At the ML-r2SCAN+U level, VTl₂Ti₃F₁₄ [P-1] shows a hole mass of 26 m_e.

At the ML-DFT-PBEsol level, Cr₁₁Si₅ [Pm-3m] shows a phonon-limited resistivity at 300 K of 70 μΩ cm.

At the ML-DFT-r2SCAN level, MgSn(BO3)2 [R-3] shows a hole mass of 3.1 m_e.

According to ML-r2SCAN+rVV10, monolayer Sb2Te3 on Ti3C2Cl2 has a unrelaxed work of separation of 0.2 J/m².

According to ML-DFT-r2SCAN, InScSr₂S₅ [Cmc2₁] has an electronic permittivity of 5.6.

At the ML-DFT-r2SCAN level, Sr2Ba5Ga5 [Pmmm] shows an energy of formation of -0.3 eV/atom.

At the ML-DFT-r2SCAN level, HfPdSrGe₂ [I-4m2] shows a plasma frequency of 2.7 eV.

According to ML-DFT-r2SCAN, Bi₂TbO₄I [P4/mmm] (remark: without LO-TO splitting) has a top optical phonon of 529 cm-1.

According to ML-r2SCAN+rVV10, SiTaON glass (33.4 at.% Si, 3.7 at.% Ta, 36.5 at.% O and 26.4 at.% N) (remark: a learned potential made the glass) has a Young's modulus of 138 GPa.

According to ML-r2SCAN+rVV10, NaLiSb2Se4 [Imma] has an estimated band gap of 0.7 eV.

According to ML-r2SCAN+rVV10, Ru(0001) on Si2N2O(110) (sinoite structure) (remark: this method failed a lab check) has a work of separation of 2.2 J/m².

According to ML-DFT-r2SCAN, amorphous SiO2/HfO2 with an oxide layer of 75% Cs and 25% Ta (remark: a learned potential made the glass; this method failed a lab check; the HfO2 is largely crystalline) has a threshold shift of -1.68 V.

According to ML-DFT-r2SCAN, amorphous La30S28Mg22Al20 oxide (remark: a learned potential made the glass) has an estimated gap with tail states of 4.3 eV.

At the ML-DFT-r2SCAN level, Ho₂Se₄O₁₁ [I4/m] shows a mean electron mass of 2.4 m_e.

According to ML-DFT-HSE06, amorphous Te86Sc14 oxynitride with 12% N (remark: a learned potential made the glass) has an estimated gap with tail states of 3.2 eV.

At the ML model of the study of a defect (r2SCAN+rVV10, against HSE06's band edges) level, an antimony-for-selenium substitution (Sb(Se)) in Ga₂GeSe₃ [C2/m] (remark: further charges may be stable) shows a defect's formation energy in mid-gap, under the growth that favours it of 0.7 eV.

At the ML-DFT-r2SCAN level, Rh₂P on Ga₂AsP(001) shows an interface energy of 1.0 J/m².

At the ML-r2SCAN+rVV10 level, TiC(110) covered by Ca(111) (remark: this method failed a lab check) shows a work of separation of 2.9 J/m².

At the ML-DFT-r2SCAN level, Cu₂LaCsF₈ [I422] shows an energy of formation of -2.9 eV/atom.

According to an ML model of the study of a defect (r2SCAN+rVV10, against HSE06's band edges), an actinium interstitial (Acᵢ) in GaMg₂AgTe₄ [I-42m] (remark: further charges may be stable) has a defect's formation energy in mid-gap, under the growth that favours it of 3.4 eV.

According to ML-DFT-r2SCAN, Mg₁₂Cu₂SiSn [P-1] has a plasma frequency of 4.5 eV.

At the ML-HSE06 on a learned potential's paths level, Ag migration by the vacancy mechanism in AgAlSe2 [P-4m2] (charge: 1, path: the easiest) shows a migration barrier of 0.3 eV.

According to ML-DFT-r2SCAN, Al₂Mg₃Ca [C2/m] has a phonon-limited resistivity at 300 K of 25 μΩ cm.

According to ML-HSE06 with spin–orbit coupling, the InₓAl₁₋ₓAs (x = 0.5625)/Al₀.₉₃₇₅Ga₀.₀₆₂₅As₀.₉₃₇₅Sb₀.₀₆₂₅ interface (substrate: In₀.₆₂₅Al₀.₃₇₅As(001)) (remark: this method failed a lab check) has an electron barrier from the first layer into the second of 0.2 eV.

At the ML-DFT-r2SCAN level, MgTaAu₂ [Fm-3m] (remark: without LO-TO splitting) shows a top optical phonon of 204 cm-1.

According to ML-r2SCAN+rVV10 with HSE06 band edges, Fm-3m Au(111) on Cmcm InI(111) (remark: this method failed a lab check) has an electron barrier of 1.0 eV.

At the ML-DFT-r2SCAN level, the (01-12) surface of BaCa(CO3)2 [R-3] shows a surface energy of 0.5 J/m2.

According to ML-r2SCAN+rVV10, IrTbB [Imma] has a bulk modulus of 183 GPa.

At the ML-r2SCAN+rVV10 level, Sr₃H₅N₃O₈ [C2/c] shows a hole mass of 9 m_e.

At the ML model of a dielectric-dependent hybrid with spin–orbit coupling level, Ca0.5Pb0.5Zr0.5Ge0.5O3/NaSbO3 on CaZr0.5Ge0.5O3(001) (remark: this method failed a lab check) shows an electron barrier from the first layer into the second of -2.8 eV.

According to ML-r2SCAN with HSE06 band edges, BePd on c-BN(001) (remark: this method failed a lab check) has an electron barrier of 3.0 eV.

According to ML-DFT-r2SCAN, CoAu on top of a-Al₂O₃ (remark: a learned potential made the glass) has a unrelaxed work of separation of 0.6 J/m².